- non-crystalline SiAlON (25.1 at.% Si, 14.7 at.% Al, 36.1 at.% O and 24.1 at.% N): ML-r2SCAN with HSE06's shift (remark: a learned potential made the glass; this method failed a lab check) predicted Eg (Tauc) 5.32 eV